Estimated by a model fitted to DFT

With ML-predicted r2SCAN+rVV10, we obtain for a film of hexagonal V₂AlC (0001) on rhombohedral YOF (0001) (remark: this method failed a lab check: work of separation) a work of separation per unit area of 0.8 J m⁻².
Calculations on a film of cubic LaSb (100) on cubic Na₂Se (110) with ML-predicted r2SCAN+rVV10 (remark: this method failed a lab check: work of separation) yield a work of separation per unit area of 0.8 J m⁻².
Calculations on a film of tetragonal Ti₃Ge (110) on cubic Sr₃BiN (110) with ML-predicted r2SCAN+rVV10 (remark: this method failed a lab check: work of separation) yield a work of separation per unit area of 1.5 J m⁻².
Calculations on a film of cubic Cr (111) on cubic Sr₃SnO (100) with ML-predicted r2SCAN+rVV10 yield a work of separation per unit area of 1.8 J m⁻².
Calculations on Pm-3m ScAl3(111) on Pm-3m YAg(110) with ML-predicted r2SCAN+rVV10 yield a work of separation per unit area of 2.3 J m⁻².
With ML-predicted r2SCAN+rVV10, we obtain for Pnma MoO3(100) on Fm-3m LaP(100) a work of separation per unit area of 0.9 J m⁻².
Calculations on a film of cubic LaH₂ (111) on cubic ZnS (111)A with ML-predicted r2SCAN+rVV10 (remark: this method failed a lab check: work of separation) yield a work of separation per unit area of 1.2 J m⁻².
With ML-predicted r2SCAN+rVV10, we obtain for TiAl (101) on AlPO₄ (101̄2) (berlinite type) (remark: this method failed a lab check: a work of adhesion's change between two substrates) an interface separation energy of 1.2 J m⁻².
Calculations on a film of tetragonal NbRu (111) on cubic ZnS (100) with ML-predicted r2SCAN+rVV10 (remark: this method failed a lab check: work of separation) yield a work of separation per unit area of 2.5 J m⁻².
With ML-predicted r2SCAN+rVV10, we obtain for a film of cubic ThRh₃ (110) on hexagonal Zr₅Si₃ (101̄0) a work of separation per unit area of 5.4 J m⁻².
With ML-predicted r2SCAN+rVV10, we obtain for a film of hexagonal Cd (0001) on cubic Al (100) a work of separation per unit area of 1.2 J m⁻².
Calculations on a film of cubic V₃Si (110) on rhombohedral Bi (011̄2) with ML-predicted r2SCAN+rVV10 yield a work of separation per unit area of 2.7 J m⁻².
With ML-predicted r2SCAN+rVV10, we obtain for a film of trigonal MgCl₂ (0001) on tetragonal SrHBr (001) a work of separation per unit area of 0.2 J m⁻².
With ML-predicted r2SCAN+rVV10, we obtain for P6/mmm NbAu2(11-20) on P-6m2 ZrTe(11-20) a work of separation per unit area of 2.2 J m⁻².
With ML-predicted r2SCAN+rVV10, we obtain for P63/mmc MoSe2(0001) on R-3 MgPSe3(0001) a work of separation per unit area of 0.3 J m⁻².
Calculations on Fd-3m PrPt2(111) on Pm-3m PrCd(110) with ML-predicted r2SCAN+rVV10 yield a work of separation per unit area of 2.5 J m⁻².
Calculations on a film of cubic Li (100) on orthorhombic InOF (011) with ML-predicted r2SCAN+rVV10 (remark: this method failed a lab check: work of separation) yield a work of separation per unit area of 2.7 J m⁻².
Calculations on a film of cubic NdPt₂ (110) on cubic ZrRh₃ (100) with ML-predicted r2SCAN+rVV10 yield a work of separation per unit area of 3.8 J m⁻².
Calculations on P4/mmm FePt(101) on P63/mmc Ti(10-10) with ML-predicted r2SCAN+rVV10 yield a work of separation per unit area of 4.9 J m⁻².
Calculations on a film of cubic HfW₂ (100) on tetragonal ZrAl₃ (001) with ML-predicted r2SCAN+rVV10 yield a work of separation per unit area of 4.2 J m⁻².
Calculations on Pm-3m VRh3(100) on Pnma Pd3B(001) with ML-predicted r2SCAN+rVV10 yield a work of separation per unit area of 4.1 J m⁻².
Calculations on a film of cubic PaIr₃ (100) on monoclinic BiS₂ (101̄) with ML-predicted r2SCAN+rVV10 (remark: this method failed a lab check: work of separation) yield a work of separation per unit area of 3.2 J m⁻².
With ML-predicted r2SCAN+rVV10, we obtain for Pm-3m NbIr3(100) on R-3m As(0001) a work of separation per unit area of 2.9 J m⁻².
With ML-predicted r2SCAN+rVV10, we obtain for a film of tetragonal Sr₃Ti₂O₇ (001) on cubic LiCl (100) a work of separation per unit area of 0.5 J m⁻².
Calculations on a film of orthorhombic YScO₃ (110) on tetragonal ZnF₂ (101) with ML-predicted r2SCAN+rVV10 yield a work of separation per unit area of 1.8 J m⁻².
Calculations on a film of cubic Rb₂Se (110) on orthorhombic Sb₂Se₃ (100) with ML-predicted r2SCAN+rVV10 yield a work of separation per unit area of 0.4 J m⁻².
Calculations on TiN (001) on CaZrO₃ (001) (orthorhombic perovskite type) with ML-predicted r2SCAN+rVV10 (remark: this method failed a lab check: a work of adhesion's change between two substrates) yield an interface separation energy of 1.3 J m⁻².
With ML-predicted r2SCAN+rVV10, we obtain for a film of tetragonal Sr₄As₂O (001) on orthorhombic ScAlN₂ (010) [wurtzite (10-10)] a work of separation per unit area of 1.9 J m⁻².
Calculations on a film of tetragonal V₃S (100) on orthorhombic Pd₇Se₄ (110) with ML-predicted r2SCAN+rVV10 yield a work of separation per unit area of 3.2 J m⁻².
With ML-predicted r2SCAN+rVV10, we obtain for a film of cubic Cu (110) on hexagonal Ti₃Al (101̄0) a work of separation per unit area of 3.4 J m⁻².
With ML-predicted r2SCAN+rVV10, we obtain for a film of rhombohedral PdCoO₂ (0001) on hexagonal CaAgAs (101̄0) (remark: this method failed a lab check: work of separation) a work of separation per unit area of 3.3 J m⁻².
Calculations on a film of tetragonal HfO₂ (001) on cubic Cs₂SnCl₆ (110) with ML-predicted r2SCAN+rVV10 yield a work of separation per unit area of 0.4 J m⁻².